Learned estimates of DFT results for materials that may not exist (not calculations)

- Rb2Cs3C5Se5N5 [No. 2], H interstitial (H_{i}), at the allowed chemical potentials that minimize its formation energy: ML-r2SCAN+rVV10 with HSE06 band edges (remark: further charges may be stable) defect formation enthalpy with the Fermi energy at midgap 1.5 eV